Machine-learning estimates for real and hypothetical materials (not calculations)

Crystal; Symmetry; System; Method; Remark; Result
Al0.54Si0.35La0.11Ox glass; -; -; ML-r2SCAN meta-GGA; a learned potential made the glass; formation energy per atom -3.1 eV atom⁻¹
intermetallic PdPtBe4; #123; -; ML-r2SCAN meta-GGA; -; intraband plasma frequency 6.4 eV
1L ZrS2 in contact with ZrN(100); -; -; ML-r2SCAN+rVV10; -; unrelaxed work of adhesion 1.9 J/m^2
Zn0.5Cd0.5Se0.5Te0.5/AlSb on GaSb(110); -; -; ML-HSE06 + SOC; this method failed a lab check; Ec(second layer) - Ec(first layer) 0.8 eV
MgFe4O5; P-1; (10-1) surface, from the bulk band edges; ML-r2SCAN+U; -; ionization potential 3.7 eV
barium fluorotitanate (BaTiF6); #166; S at the F position; ML-HSE06 hybrid DFT; further charges may be stable; charge-state transition level (0/-1) referenced to the VBM 4.6 eV
Ta2Ni(101) [I4/mcm]/CoSi2(111) [Fm-3m], lattice match 2; -; -; ML-r2SCAN+rVV10; this method failed a lab check; work of separation W_sep 4.4 J/m^2
Nb2Sn2C (niobium tin carbide); #166; (11-20) surface; ML-r2SCAN+rVV10; -; WF 4.0 eV
Hf2Si(101) [I4/mcm]/ScNiSb(110) [F-43m]; -; -; ML-r2SCAN+rVV10; this method failed a lab check; work of separation W_sep 2.6 J/m^2
Sc2V2As2C3; #156; -; ML-r2SCAN meta-GGA; -; formation energy from the elements -0.7 eV atom⁻¹
Ca2SSe; Ibam; -; ML-r2SCAN+rVV10; -; predicted energy gap 2.6 eV
Co(0001) on SiO2(111) (α-cristobalite structure); -; -; ML-r2SCAN+rVV10 with HSE06 band edges; -; Schottky barrier height for electrons 4.7 eV
Zr3Os in contact with a-HfSiO4, with 2 O/nm² at the interface; -; -; ML-r2SCAN meta-GGA; "a learned potential made the glass; this method failed a lab check"; Φm,eff 3.9 eV
Bi3Tl in contact with a-SiO2; -; -; ML-r2SCAN meta-GGA; "a learned potential made the glass; this method failed a lab check"; Φm,eff 3.9 eV
(010)-oriented intermetallic Sc5Ga3Ag4Ir2 surface; #44; -; ML-GGA-PBEsol; -; γ_surf 1.4 J/m^2
1L GeS in contact with Ru(11-20); -; -; ML-r2SCAN+rVV10 with HSE06 band edges; this method failed a lab check; Schottky barrier height for electrons 0.9 eV
Si-Sc-O-N glass (cation ratio Si:Sc = 66:34, N/(N+O) = 0.26); -; -; an ML model of a learned potential; -; density 2.9 g/cm3
Ac4USe10; I4/m; -; ML-r2SCAN meta-GGA; -; valence-band hole effective mass 1.7 m_0
BeAlCrSe4 (beryllium aluminum chromium selenide); #74; antisite Se on the Cr sublattice; ML-HSE06 hybrid DFT; further charges may be stable; charge-state transition level (0/-1) referenced to the VBM 1.2 eV
TbAuO2 (terbium gold oxide); #156; -; ML-r2SCANh; -; static dielectric constant ε0 12
(11-20)-oriented BaCaAsCl surface; #160; -; ML-r2SCAN meta-GGA; -; γ_surf 0.5 J/m^2
SiSe2(010) [Ibam]/Cu2ZnSnS4(100) [I-4] heterointerface; -; -; ML-r2SCAN+rVV10 with HSE06 band edges; -; Ev(film) - Ev(substrate) 0.1 eV
YGeSbO6; P42nm; -; ML-r2SCAN meta-GGA; without LO-TO splitting; highest-frequency Γ mode without LO–TO splitting 789 cm⁻¹
A15 wolfram; -; isolated Rh solute atom; ML-r2SCAN meta-GGA; -; solution energy E_sol (elemental solute reference) 0.0 eV
InSn3N2 (indium tin nitride); #194; (0001) surface; ML-r2SCAN meta-GGA; -; ΔE_O* (r2SCAN) 0.7 eV
(100)-oriented intermetallic La5HgTl2 surface; #55; -; ML-r2SCAN meta-GGA; -; γ_surf 0.8 J/m^2
InGa7As8; F-43m; Cd on In's site, in the growth that favours it most; ML-r2SCAN with HSE06 band edges; further charges may be stable; formation energy with the Fermi level at midgap 0.3 eV
MnAs2O6; #193; Mn interstitial; ML-r2SCAN with HSE06 band edges; further charges may be stable; charge-state transition level (+1/0) referenced to the VBM 3.6 eV
BaPbSnSe4; Ama2; (110) surface, from the bulk band edges; ML-HSE06 hybrid DFT; -; ionization potential 6.1 eV
Hf(0001) [P6_3/mmc]/Ge(111) [Fd-3m]; -; -; ML-r2SCAN+rVV10; this method failed a lab check; work of separation W_sep 3.1 J/m^2
Sc15Ta5Ge16 (scandium tantalum germanide); #139; -; ML-r2SCAN meta-GGA; -; predicted energy gap 0.0 eV
CaF2(110) [Fm-3m]/ScAlO3(001) [Pnma] heterointerface, lattice match 2; -; -; ML-r2SCAN+rVV10 with HSE06 band edges; -; Ev(film) - Ev(substrate) -3.2 eV